Machine-learning estimates, not calculations

Compound, Symmetry, Case, Method, Result
zinc-blende InP, F-43m, substitutional Mg on the In site paired with Si occupying one P site at nearest-neighbour distance, surrogate HSE06, neutral-state association energy 0.09 eV
α-quartz SiO2, P3221, nearest-neighbour configuration of the F interstitial and a single Ca atom replacing Si, surrogate HSE06, Fermi-level-dependent binding energy at the conduction band's bottom -0.82 eV